Estimated by a model fitted to DFT

- cubic Na (110)/4H SiC (10-10): ML-r²SCAN+rVV10 (remark: this method failed a lab check: work of separation) work of separation 1.65 J/m²
- Pm-3m YPt3(110) on R-3m PtCoO2(01-12): ML-r²SCAN+rVV10 work of separation 2.49 J/m²
- Fm-3m Co2FeAl(110) on Pm-3m YPd3(100): ML-r²SCAN+rVV10 work of separation 3.62 J/m²
- cubic TiIr3 (100)/rhombohedral Ba3V2O8 (01-12): ML-r²SCAN+rVV10 (remark: this method failed a lab check: work of separation) work of separation 1.21 J/m²
- cubic Fe (110)/cubic La2O3 (110): ML-r²SCAN+rVV10 (remark: this method failed a lab check: work of separation) work of separation 0.83 J/m²
- hexagonal BeO (0001)B/rhombohedral NdAlO3 (0001): ML-r²SCAN+rVV10 work of separation 1.94 J/m²
- Fddd InOF(100) on I-42d ZnSiAs2(110): ML-r²SCAN+rVV10 work of separation 1.19 J/m²
- orthorhombic Ag3Sn (100)/tetragonal Ta2Si (112): ML-r²SCAN+rVV10 work of separation 2.51 J/m²
- I41/a SrWO4(101) on C2/c BiO2(111): ML-r²SCAN+rVV10 work of separation 0.68 J/m²
- hexagonal Zr3Al3C5 (0001)/hexagonal ZnO (0001)A: ML-r²SCAN+rVV10 (remark: this method failed a lab check: work of separation) work of separation 4.67 J/m²
- P63/mmc Re(10-10) on I-42d AgGaSe2(110): ML-r²SCAN+rVV10 (remark: this method failed a lab check: work of separation) work of separation 2.3 J/m²
- cubic Ta (110)/rhombohedral AgScO2 (11-20): ML-r²SCAN+rVV10 (remark: this method failed a lab check: work of separation) work of separation 2.92 J/m²